Rough figures, taken from calculations and perturbed at random

Formula & Space group & System & Method & Remark & Result \\
\hline
InP & F-43m & B migration by the vacancy mechanism, zinc-blende, on In's site, paired with a vacancy of In, charge -3 & approximate r²SCAN & - & migration barrier (in all three dimensions) 2.63 eV \\
rock-salt MgO & Fm$\bar{3}$m, no. 225 & vacancy-mediated chlorine diffusion on the oxygen sublattice, +1 charge state & approximate r²SCAN & At the highest saddle the closed shell isn't the lowest electronic state & migration barrier (in all three dimensions) 5.24 eV \\
Al2O3 & R-3c & Sn migration by the vacancy mechanism, corundum, on Al's site, paired with a vacancy of Al, charge -2 & approximate HSE06 & 1 of the search's elastic bands or relaxations gave no result, which could hide a lower path & migration barrier (within the (0 0 1) plane) 1.96 eV \\
fcc Cu & Fm$\bar{3}$m, no. 225 & F$_{i}$ diffusion & approximate r²SCAN & - & migration barrier (in all three dimensions) 0.46 eV \\
bixbyite In$_2$O$_3$ & Ia$\bar{3}$, no. 206 & Br$_{i}$ diffusion, +1 charge state & approximate r²SCAN & - & migration barrier (in all three dimensions) 1.31 eV \\
monoclinic ZrO$_2$ & P2$_1$/c, no. 14 & Ag$_{i}$ diffusion, +1 charge state & approximate r²SCAN & - & migration barrier (in all three dimensions) 2.1 eV \\
bixbyite Sc$_2$O$_3$ & Ia$\bar{3}$, no. 206 & vacancy-mediated titanium diffusion on the scandium sublattice, -2 charge state & approximate r²SCAN & - & migration barrier (in all three dimensions) 2.45 eV \\
orthorhombic Si$_2$N$_2$O & Cmc2$_1$, no. 36 & He$_{i}$ diffusion, neutral & approximate r²SCAN & - & migration barrier (along [0 0 1]) 0.42 eV \\